Calculated results with some random noise added

approximate HSE06 run on zinc-blende GaAs, B substituting for Ga beside As in place of one Ga atom finished: +2/+1 transition level relative to the CBM (downward) = 1.11 eV